Na$_7$Y$_2$O$_2$Br$_7$Cl$_2$ (#5) was studied in ML-r2SCAN, where its B$_0$ equals 25 GPa.
Within ML-r2SCAN, Cu and Y on each other's sites in YCu3Ga4 (P4/mmm) (charge: 0) is found to have a formation energy of a close antisite pair of 2.7 eV.